YSc$_{2}$Cu$_{3}$ (P4/mmm)
functional: ML-r2SCAN
−Re(ε)/Im(ε) at a wavelength of 633 nm: 0.45